Estimates, from a fitted model

For each compound: ML-estimated band gap [electronvolts]; ML-estimated high-frequency dielectric constant
EuRb₃F₆ = 4.76 1.97
FeTi₂Er₂NdO₁₀ = 2.23 4.83
ZnTa₂Sr₃O₉ = 4.47 4.13
SnAl₄S₇ (No. 7) = 3.47 5.1
C₂PdBr₈ = 2.43 3.91
NaCl₀.₈Br₀.₂ = 7.72 2.41
Sc0.25Lu0.75Cl3 = 5.67 3.02
Al₂Zn₀.₉₈Cd₀.₀₂Se₄ (No. 82) = 3.43 5.6
AlEu₂SbSe₅ = 1.45 7.9
Na₂Mn₃H₈Os₄O₁₅.₉Be₀.₁ = 1.28 5.0
ZrB₂S₅ = 2.26 6.4
RbH₃Se₁.₅S₀.₅O₆ = 4.96 2.68
Sm₄Ge₂P₂S₇ = 1.83 7.6
MgBaSiS₄ = 4.20 4.46
Cs2CuCl1.33Br2.67 = 1.86 3.27
BeYb₂S₄ = 2.50 5.4